Approximate values from a learned model for real and hypothetical materials (not calculations):

| compound | symmetry | system | method | remark | result |
|---|---|---|---|---|---|
| Cd(0001)–NaF(110) interface | - | - | ML-r²SCAN+rVV10 | this method failed a lab check | work of separation 0.44 J/m² |
| amorphous In70Co22Sn8 oxide | - | - | ML-r²SCAN+rVV10 | a learned potential made the glass | formation energy -1.78 eV/atom |
| amorphous Zr₄₃Ni₂₀Cu₂₉Al₈ | - | - | ML-DFT (r2SCAN) | a learned potential made the glass | formation energy -0.21 eV/atom |
| body-centered cubic Ta | - | dilute Cu impurity | ML-DFT (r2SCAN) | - | heat of solution from its element 0.69 eV |
| AgTiO(PO₄) | C2/c, No. 15 | - | ML-DFT (r2SCAN) | - | hole mass 6.4 m_e |
| Na₁₂La₃YAs₈ | P3̄m1, No. 164 | (101̄0)-oriented surface | ML-DFT (r2SCAN) | - | ionization energy 2.72 eV |
| CaSrMgMoO₆ | F4̄3m, No. 216 | (110)-oriented surface | ML-DFT (r2SCAN) | - | ionization energy 6.05 eV |
| ZnGa₁₄Bi | Amm2, No. 38 | - | ML-DFT (r2SCAN) | - | plasma frequency 6.70 eV |
| Cs₂Al₂O₃(O₂) | Cm, No. 8 | (110)-oriented surface | ML-r²SCAN+rVV10 | - | surface energy 0.64 J/m² |
| SiO₂/HfO₂ (amorphous, dipole layer: Sr oxide, cation dose: 3.6×10¹⁴/cm²) | - | - | ML-DFT (r2SCAN) | a learned potential made the glass; this method failed a lab check; the HfO2 is largely crystalline | threshold shift -1.148 V |
| HfTi2Sn3Tl2O9N2 | P3 | neutral N vacancy, N-rich | ML-DFT (r2SCAN) | - | formation energy 6.05 eV |
| CaSiON | Cmce | (131) surface | ML-DFT (r2SCAN) | - | ionization energy 3.47 eV |
| Dy₂TiAlC | P4/mmm, No. 123 | - | ML-DFT (r2SCAN) | - | plasma frequency 2.47 eV |
| Mg₃Sb₂(0001) (P3̄m1)/SiO₂(101̄0) (P3₂21) heterojunction | - | - | ML-r²SCAN+rVV10 with HSE06 band edges | - | valence offset (film less substrate) 4.72 eV |
| Li₂Ti₆O₁₃ | C2/m, No. 12 | aluminum on the titanium site, Δμ at the growth limit of lowest defect ΔH_f | ML-r²SCAN with HSE06 band edges | further charges may be stable | formation energy with Fermi level in mid gap 0.60 eV |
| Gd₃Cu₂ZnSb₄ | I4̄2d, No. 122 | (110)-oriented surface | ML-DFT (PBEsol) | - | surface energy 0.92 J/m² |
| film of Tb(0001) (P6₃/mmc) on TiS₂(0001) (P3̄m1) | - | - | ML-r²SCAN+rVV10 | this method failed a lab check | work of separation 2.98 J/m² |
| β-AlₓIn₁₋ₓGaO₃ (x = 0.75)/β-AlₓIn₁₋ₓGaO₃ (x = 0.5), strained to β-AlIn₀.₂₅Ga₀.₇₅O₃ (010) | - | - | an ML model of a dielectric-dependent hybrid + SOC | this method failed a lab check | electron barrier from the first layer into the second -0.65 eV |
| La₂Pt₃Au | Pmm2, No. 25 | - | ML-DFT (r2SCAN) | - | bulk modulus 110 GPa |
| Al(111)–1L-PtS₂ interface | - | - | ML-r²SCAN+rVV10 with HSE06 band edges | this method failed a lab check | electron barrier 0.97 eV |
| F-43m HoNiSb(110) on P-4m2 HgCdTe2(100) [zincblende (110)] | - | - | ML-r²SCAN+rVV10 | this method failed a lab check | work of separation 1.62 J/m² |
| β-(AlₓGa₁₋ₓ)₂O₃ (x = 0.625)/β-Al₁.₂₅In₀.₅Ga₀.₂₅O₃, strained to β-Ga₂O₃ (2̄01) | - | - | an ML model of a dielectric-dependent hybrid + SOC | this method failed a lab check | hole barrier from the first layer into the second -0.38 eV |
| P₁₅H₁₃ClN₂O₂S | P1̄, No. 2 | fluorine on the oxygen site | ML-DD-RSH-CAM | further charges may be stable | transition level above valence band (0/-1) 3.12 eV |
| Mg₃ScN₃ | R3̄, No. 148 | neutral vacancy on the nitrogen sublattice, at the N-rich extreme | ML-DFT (r2SCAN) | - | formation energy 4.00 eV |
| Ag₂CuRuO₄ | P2/m, No. 10 | (001)-oriented surface | ML-DFT (r2SCAN) | - | surface energy 0.94 J/m² |
| Fe3Ta on amorphous HfSiO4 | - | - | ML-DFT (r2SCAN) | a learned potential made the glass | unrelaxed work of separation 1.88 J/m² |
| a-Ba₀.₈Hg₀.₂O/4H-SiC interface | - | - | ML-r²SCAN with hybrid band edges | a learned potential made the glass; this method failed a lab check | electron barrier -0.70 eV |
| FeCo3Ru2 | P-62m | - | ML-DFT (r2SCAN) | - | formation energy 0.16 eV per atom |
| a-SiO₂/a-HfO₂ interface with Sr–Sm oxide interlayer (cation ratio 75:25) | - | - | ML-DFT (r2SCAN) | a learned potential made the glass; this method failed a lab check; the HfO2 is largely crystalline | threshold shift -1.026 V |
| amorphous 55.2Ga₂O₃-35.2Al₂O₃-9.5ZnO (mol%) | - | - | ML-r²SCAN+rVV10 | a learned potential made the glass | Young's modulus 127 GPa |
| BN | P6₃/mmc, No. 194 | oxygen on the nitrogen site | ML-DFT (r2SCAN) | further charges may be stable | transition level above valence band (+1/0) 4.45 eV |
| C₁₅H₁₂N₂O₂ | Cc, No. 9 | - | ML-DD-r²SCANH with spin-orbit coupling | - | predicted band gap 4.63 eV |